Learned estimates of DFT results for materials that may not exist (not calculations).

Formula  Symmetry  Theory  Formation enthalpy [eV per atom]
tetragonal Ca3In12Pd2Pt  I4mm  ML-r2SCAN meta-GGA  -0.5